Please note that all values here are machine-learned estimates of the indicated method's results, not actual calculations or measurements. Some random noise has been added.

Method: estimated r2SCAN; property: separation energy per unit area (after relaxation, impurity kept on the side that minimizes the energy); structure: a layer of Au(111) on a substrate of CeO2(110) (fluorite structure) with 2.4e14 atoms/cm² of O sandwiched between them (remark: not checked against measurements); value: about 0.61 J/m².
Next is a film of Co(0001) on corundum-type In2O3(01-12) with F impurities at 7.9e14 cm⁻² at the interface (remark: this method failed a lab check: a work of adhesion's change between two substrates), where estimated r2SCAN+rVV10 puts the work of separation (relaxed separated slabs minus the joined interface, per unit area, with the impurity on its preferred side) at about 1.10 J/m².
The entry for the Sn(100)/C49-type TiSi2(001) interface after the addition of 2.1e14 F atoms per square centimetre (remark: not checked against measurements) records the estimated r2SCAN work of separation (relaxed, with the impurity staying on whichever surface gives the lower energy) as 0.7 J/m2.
The relaxed interfacial work of separation for a layer of Tl(0001) on a substrate of B-ended TaB2(0001) (aluminium diboride structure) with O impurities at 1.3e15 cm⁻² sandwiched between them (remark: this method has passed no lab check, and failed one on pairs that react), according to estimated r2SCAN+rVV10, is 1.0 J/m2.
The estimated r2SCAN number for the impurity-modified work of separation of an overlayer of Ti(0001) on WC-ended W2C(110) (ζ-Fe2N structure) with 0.64 ML of O at the buried interface (remark: not checked against measurements) is 3.4 J/m².
We report the estimated r2SCAN impurity-modified work of separation for an interface holding an amount of S equivalent to 0.67 ML between Sb(0001) and TiO2(110) (rutile structure) (remark: not checked against measurements) as 0.2 J/m2.
For reference, the estimated r2SCAN+rVV10 work of separation (relaxed separated slabs minus the joined interface, per unit area, with the impurity on its preferred side) for the interface between Ni(001) and zinc blende-type SiC(110) containing F at a coverage of 3/4 ML (remark: this method failed its lab check) is 0.56 J/m2.
If you need the relaxed work of separation (cost per unit area of detaching the film, with the impurity on the more favourable face) for an overlayer of CuAu(101) on Nb2C(01-11) (anti-CdI2 structure) with 1.9e14 B atoms per square centimetre at the buried interface (remark: this method has passed no lab check, and failed one on pairs that react), estimated r2SCAN+rVV10 gives about 3.15 J/m².
